Rough figures, taken from calculations and perturbed at random

silicon, defect pair of Sb at a substitutional site and the Si self-interstitial (Sb_Si–Siᵢ); approximate HSE; binding energy (isolated defects minus complex) for Sb_Si• + Siᵢ′ -> (Sb_Si-Siᵢ)×: -0.01 eV
gallium nitride, defect pair of Li substituting for Ga and Zn substituting for Ga (LiGa–ZnGa); approximate HSE; binding energy (isolated defects minus complex) for Li_Ga× + Zn_Ga′ -> (Li_Ga-Zn_Ga)′: 0.5 eV
4H-silicon carbide, defect pair of P substituting for C and interstitial F (P_C–Fᵢ); approximate HSE; binding energy (isolated defects minus complex) for Fermi energy at the conduction band edge: 0.94 eV
anatase titanium dioxide (I4₁/amd), Agᵢ migration, charge state +1; approximate r²SCAN; three-dimensional migration energy: 0.93 eV
rutile germanium dioxide (P4₂/mnm), defect pair of F substituting for O and Sb substituting for Ge (FO–SbGe); approximate HSE; binding energy (isolated defects minus complex) for Fermi energy at the conduction band edge: -0.02 eV
alpha-quartz SiO2 (P3221), F on O's site next to S on O's site; approximate HSE; binding energy (isolated defects minus complex) for F_O′ + S_O× -> (F_O-S_O)′: 0.81 eV
HZO (Pc), defect pair of Y substituting for Hf and interstitial H (Y_Hf–Hᵢ), an ordered alloy; approximate HSE; (0/2-) transition level above the valence band: 4 eV
zircon-type hafnium silicate, defect pair of Ti substituting for Hf and the Si vacancy (TiHf–VSi); approximate HSE (remark: the host may rearrange around Ti_Hf–v_Si(+1); a lower state of Ti_Hf–v_Si(+1) may be missing; Ti_Hf–v_Si can rearrange into a lower defect); (1+/1-) transition level above the valence band: 2.27 eV
zinc-blende SiGe (F4̄3m), defect pair of Sb substituting for Si and the Si vacancy (SbSi–VSi), an ordered alloy; approximate HSE (remark: Sb_Si–v_Si(-1) can rearrange into a lower defect; Sb_Si–v_Si can rearrange into a lower defect); binding energy (isolated defects minus complex) for Sb_Si• + V_Si′′ -> (Sb_Si-V_Si)′: 0.56 eV
monoclinic hafnium oxide, defect pair of interstitial N and interstitial N (Nᵢ–Nᵢ); approximate HSE (remark: N_i can rearrange into a lower defect); binding energy (isolated defects minus complex) for Nᵢ′ + Nᵢ′ -> (Nᵢ-Nᵢ)′′: 1.26 eV
hexagonal La2O3 (P-3m1), interstitial H next to interstitial H; approximate HSE; binding energy (isolated defects minus complex) for Fermi level at the host's own trapped hole's level: 0.35 eV
zircon-type ZrSiO₄ (I4₁/amd), Asᵢ migration, charge state -1; approximate HSE; E_m along [0 0 1]: 0.27 eV
aluminum nitride, defect pair of Ca substituting for Al and Ge substituting for Al (CaAl–GeAl); approximate HSE; binding energy (isolated defects minus complex) for Ca_Al′ + Ge_Al′ -> (Ca_Al-Ge_Al)′′: -0.17 eV
diamond (carbon), defect pair of S at a substitutional site and Sn at a substitutional site (SC–SnC); approximate HSE (remark: S_C–Sn_C(-2) has rearranged away from the named sites; the host may rearrange around S_C–Sn_C(-2); S_C–Sn_C(-2) may not be converged); binding energy (isolated defects minus complex) for S_C′ + Sn_C× + e⁻ -> (S_C-Sn_C)′′: 2.06 eV
baddeleyite (zirconia), defect pair of Ca substituting for Zr and interstitial F (Ca_Zr–Fᵢ); approximate HSE (remark: Ca_Zr–F_i(-1) can rearrange into a lower defect; the host may rearrange around Ca_Zr–F_i(-1); Ca_Zr–F_i can rearrange into a lower defect); (1-/3-) transition level above the valence band: 2.03 eV
alpha-alumina, defect pair of La substituting for Al and the O self-interstitial (La_Al–Oᵢ); approximate HSE; binding energy (isolated defects minus complex) for La_Al× + Oᵢ• -> (La_Al-Oᵢ)•: 0.53 eV
C-type yttrium oxide, defect pair of Al substituting for Y and Zr substituting for Y (AlY–ZrY); approximate HSE; binding energy (isolated defects minus complex) for Fermi energy at mid-gap: -0.17 eV
bulk 2H-molybdenum disulfide (P6₃/mmc), Zrᵢ migration, charge state 0; approximate HSE (remark: In r2SCAN a form with the displaced host atom further from the guest, or the host further rearranged, lies up to 0.3 eV below the lowest compact form); E_mig within the (0 0 1) plane: 1.74 eV
Si2N2O (Cmc21), vacancy of N next to interstitial H; approximate HSE (remark: v_N–H_i(0) can rearrange into a lower defect; v_N–H_i can rearrange into a lower defect; v_N(0) can rearrange into a lower defect; v_N can rearrange into a lower defect); binding energy (isolated defects minus complex) for Fermi energy at mid-gap: 2.77 eV
orthorhombic yttrium fluoride (Pnma), Niᵢ migration, charge state +2, unpaired electrons: 2; approximate r²SCAN; E_m along [0 1 0]: 2.14 eV
cubic boron nitride, defect pair of C substituting for B and C substituting for N (CB–CN); approximate HSE (remark: at or just beyond a band edge in HSE06); (0/2-) transition level below the conduction band: 0.54 eV
β-gallium oxide (C2/m), defect pair of Li substituting for Ga and S substituting for O (LiGa–SO); approximate HSE (remark: Li_Ga–S_O(+4) has rearranged away from the named sites); binding energy (isolated defects minus complex) for Fermi energy at mid-gap: 2.59 eV
gallium phosphide, Asᵢ migration, charge state +1; approximate HSE; three-dimensional migration energy: 0.73 eV
gallium antimonide, V_Ga-mediated Sn_Ga diffusion, charge state -2; approximate r²SCAN; three-dimensional migration energy: 2.02 eV